crystal; space group; case; functional; remark; result
orthorhombic Tl2U2S5; Cmce; U self-interstitial; ML-HSE06; further charges may be stable; transition level above valence band (+1/0) 1.45 eV
glassy Zn–Al–As–Se (13 at.% Zn, 9 at.% Al, 42 at.% As and 36 at.% Se); -; -; ML-r2SCAN; a learned potential made the glass; static dielectric constant 13.0
rhombohedral RaAl2Bi2O7; R32; (10-11) surface; ML-r2SCAN; -; surface energy 0.80 J/m²
monoclinic C6H2NF5; Cc; -; ML-r2SCAN+rVV10; -; hole mass 8.1 m_e
In0.375Ga0.625As0.75P0.25/Al0.625Ga0.375As0.4375Sb0.5625 interface grown on GaSb(001); -; -; ML-HSE06 + spin-orbit coupling; this method failed a lab check; electron barrier from the first layer into the second 0.93 eV
cubic Na3Te4; I-43d; (2 1 1) surface; ML-r2SCAN+rVV10; -; work function 4.44 eV
BeZn6In4O13; Imm2; -; ML-HSE06; -; predicted band gap 2.62 eV
Mg2Zn2Te3Se; Pn-3m; -; ML-r2SCAN+rVV10; -; shear modulus 15.9 GPa
Re2HCl7; P1; -; ML-HSE06; -; predicted band gap 2.38 eV
Ba0.5Sr0.5Sn0.5Ti0.5O3/SrZrO3 on CaZrO3(001); -; -; an ML model of a dielectric-dependent hybrid + spin-orbit coupling; this method failed a lab check; electron barrier from the first layer into the second 0.70 eV
β-CuSCN; P6_3mc; P substitutional on S; ML-r2SCAN with HSE06 band edges; further charges may be stable; transition level above valence band (0/-1) 1.17 eV
CrPt on an a-HfSiO4 substrate; -; -; ML-r2SCAN; "a learned potential made the glass; this method failed a lab check"; effective work function 4.70 eV